Machine-learning estimates, not calculations

## I4/mcm Hf2Si(001) on Fm-3m NaI(110)
surrogate r²SCAN+rVV10 results
remark: this method failed a lab check: work of separation
work of separation per unit area: 0.84 J/m2

## LaCuO3 (10-14) on PrAlO3 (11-20)
surrogate r²SCAN+rVV10 results
remark: this method failed a lab check: work of separation
work of separation per unit area: 3.34 J/m2

## Im-3m Ta(110) on R-3m LiPb(11-20)
surrogate r²SCAN+rVV10 results
work of separation per unit area: 2.17 J/m2

## TaGe2 (10-10) on FeP2 (010)
surrogate r²SCAN+rVV10 results
remark: this method failed a lab check: work of separation
work of separation per unit area: 2.69 J/m2

## Tl (10-11) on MoB (001)
surrogate r²SCAN+rVV10 results
work of separation per unit area: 1.66 J/m2

## SrS (100) on BaZnO2 (01-12)
surrogate r²SCAN+rVV10 results
work of separation per unit area: 0.97 J/m2

## P63/mmc Tl(10-10) on Cmc21 MoP2(010)
surrogate r²SCAN+rVV10 results
work of separation per unit area: 1.11 J/m2

## Fm-3m CaF2(110) on Pnma Ca3AsN(100)
surrogate r²SCAN+rVV10 results
work of separation per unit area: 1.25 J/m2